Machine-learning estimates

C12H8I2FeO4Se8 (space group #2) by ML-r2SCAN+rVV10 → average electron effective mass 3.4 mₑ
ZnMnV2O7 (space group C2) by ML-r2SCAN+U → average electron effective mass 3.9 mₑ
ZnSnTeO6 (space group #102) by ML-r²SCAN → average electron effective mass 0.252 mₑ
K8Na2Cl5F5 (space group #156) by ML-r²SCAN → average electron effective mass 0.55 mₑ